Task: estimate the ML-DFT (r2SCAN) result for Li2Ga4FeO8 (lithium gallium iron oxide) (#166).
Answer: frequency of the highest polar LO mode 723 cm^-1

Task: estimate the ML-r2SCAN+rVV10 and r2SCAN result for Cr2PbO8 (chromium lead oxide) (#164).
Answer: frequency of the highest polar LO mode 1070 cm^-1